Neural-network predictions for possibly hypothetical materials (not calculations).

At the ML-r2SCAN level, Ge3 Ir3 Pd14 in P2/m shows a predicted Eg (with SOC) of 0.00 eV. According to ML-r2SCAN, the hafnium gallium carbide Hf3GaC in Cmcm has a predicted Eg (with SOC) of 0.00 eV. According to ML-r2SCAN, the Ni-Zn-Ga compound Ni4Zn3Ga2 in C2/m has a predicted Eg (with SOC) of 0.00 eV. According to ML-HSE06, SrBr2 (strontium bromide) in Cmcm has a predicted Eg (with SOC) of 5.40 eV. According to ML-HSE06, C24H20Cl2O10 in P1 has a predicted Eg (with SOC) of 3.19 eV. At the ML-r2SCAN level, Mg7 O1 S21 Sc13 Tl2 in P321 shows a predicted Eg (with SOC) of 0.01 eV. According to ML-r2SCAN, Ba9Zr8SnO27 in P-31m has a predicted Eg (with SOC) of 4.08 eV. At the ML-HSE06 level, Mn1 Rb2 Se11 Te3 in R-3c shows a predicted Eg (with SOC) of 0.74 eV. According to ML-HSE06, TaSe5 in Cmcm has a predicted Eg (with SOC) of 0.01 eV. At the ML-HSE06 level, the cesium rubidium tin bromide Cs2RbSn2Br7 in I4/mmm shows a predicted Eg (with SOC) of 1.16 eV. At the ML-r2SCAN level, BaCu6Te6O in P2 shows a predicted Eg (with SOC) of 0.01 eV. At the ML-HSE06+D3 level, BaCeCl6 in C2/m shows a predicted Eg (with SOC) of 2.97 eV.